{"compound": "MnFe3Ni2", "space_group": "I41/a", "method": "ML-DFT-r2SCAN", "lead of parallel spins over the best other order [meV per magnetic atom]": 49}
{"compound": "Sc6Mn2Ga", "space_group": "P4212", "method": "ML-r²SCAN+rVV10", "lead of parallel spins over the best other order [meV per magnetic atom]": -7}